Estimates, from a fitted model

Columns: ML-estimated fundamental band gap [eV]; ML-estimated H_V [GPa]; ML-estimated heat of formation [eV/atom]; ML-estimated volume per atom [Å³]
SiS0.2O1.8: 6.97 9.1 -2.91 14.9
La0.05Sc4Bi1.95O9: 3.13 7.5 -2.98 13.5
Ge0.99Au0.01S: 1.58 1.38 -0.36 21
GeBi4S7: 0.95 1.34 -0.34 25
Ag2FeSnSe4: 1.02 1.53 -0.31 26
InAs0.61Sb0.39 [F-43m]: 0.14 3.11 -0.22 30
CsSiAsS5: 2.72 1.28 -0.78 28
BaGdRbTe3: 2.32 1.14 -1.70 39
K3La4Te3S7: 1.92 1.88 -1.85 30
Cl0.05I0.95Rb: 5.91 0.088 -1.73 48
Tl2MgZrSe4: 1.27 1.46 -1.10 27
Cs0.4K1.6Sb4S7: 1.91 0.66 -0.61 28
Rb3Ga3Ge7S20: 3.22 3.11 -0.81 25
La2Ga0.3102Yb0.0198SbS5: 1.84 2.44 -1.68 24
Ta1.6CoRe0.4N0.1O5.85: 2.15 9.7 -2.44 11.3
BaCdZnWO6: 3.39 6.8 -2.27 13.0
NiMg2CuO4: 1.96 8.3 -2.05 9.4
Mg2CaMoS6: 2.03 2.81 -1.30 22
RbTbTe2: 2.24 1.26 -1.59 37
Lu0.54Yb5.46MoO12: 3.53 9.8 -3.46 13.0
Li2Mo2Se2O11: 3.54 2.79 -1.68 12.9
Mg3Ag2Sn2S8: 2.23 2.22 -0.91 22
Rb2NiTi2O8: 1.82 5.8 -2.35 14.8
EuNaAsSe4: 1.39 1.25 -1.03 27
In0.89Ga0.11As [F-43m]: 0.49 3.99 -0.29 27
SnO0.02S0.98: 1.12 0.71 -0.54 24
LuSc0.97In0.03Fe2O6: 1.83 9.6 -2.80 11.1
ErPbClO2: 3.69 2.43 -2.56 18.8
GaHgCl4: 4.06 0.70 -1.14 28
Pb0.9Ge0.1S: 0.84 0.81 -0.48 26
NaAuC2N2: 3.36 1.53 0.10 18.3
Si0.75Ge2.25Bi3O10.5: 3.84 6.1 -1.81 14.3